# Properties predicted by machine learning for possibly hypothetical materials (not calculations)

ML-r²SCAN+rVV10 gives Os(0001) on HfSiO4(101) (zircon structure) (remark: this method failed a lab check) a work of separation of 1.25 J/m².
ML-r²SCAN+rVV10 predicts that the Ag(111)/Sc-ended ScB$_2$(0001) interface (remark: this method failed a lab check) has a work of separation of 2.78 J/m².
ML-r²SCAN+rVV10 gives the Li(110)/HfGeO$_4$(112) interface (remark: this method failed a lab check) a work of separation of 2.44 J/m².
ML-r²SCAN+rVV10 predicts that the Sn(100)/SnO$_2$(101) interface (remark: this method failed a lab check) has a work of separation of 1.25 J/m².
ML-r²SCAN+rVV10 gives the Sr(111)/PtCoO$_2$(01$\bar{1}$2) interface (remark: this method failed a lab check) a work of separation of 2.82 J/m².
ML-r²SCAN+rVV10 predicts that the AgMg(110)/MoB(110) interface (remark: this method failed a lab check) has a work of separation of 2.42 J/m².
ML-r²SCAN+rVV10 gives the Cr(110)/ReB$_2$(10$\bar{1}$0) interface (remark: this method failed a lab check) a work of separation of 5.07 J/m².
ML-r²SCAN+rVV10 predicts that the Ag(111)/Ta-ended Ta$_2$B(001) interface (remark: this method failed a lab check) has a work of separation of 3.18 J/m².